A fitted model's guesses for real and hypothetical materials (not simulated directly).

According to ML-HSE06 + SOC, the ZnO/In0.125Al0.5625Ga0.3125N heterojunction on AlN(0001) (remark: this method failed a lab check) has a VBM of ZnO relative to In0.125Al0.5625Ga0.3125N of 0.3 eV.
At the ML-r2SCAN level, Cu4VZr (F-43m, No. 216) shows a compression modulus of 144 GPa.
At the ML-r2SCAN level, As3Hg2P (P212121, No. 19) shows an isotopically pure average lattice thermal conductivity at 300 K (r2SCAN, BTE) of 0.6 W/m-K.
At the ML-HSE06 level, O7P2RbTi (P21/c, No. 14) shows an estimated E_gap of 3.2 eV.